1. Ag5Hf2F13 (P1), (001) surface: ML-r2SCAN+rVV10 specific surface energy 0.49 J/m2